Estimates, from a fitted model

A: Ga1.99Ge0.01O3 has an ML-estimated band gap energy of 4.9 electron volts. A: Zr3Ni7 has an ML-estimated Debye temperature θ_D of 368 kelvin. A: Mg0.94Eu0.06SnN2 has an ML-estimated band gap energy of 2.7 electron volts. A: Mo0.08W0.92S2 has an ML-estimated band gap energy of 2.1 electron volts.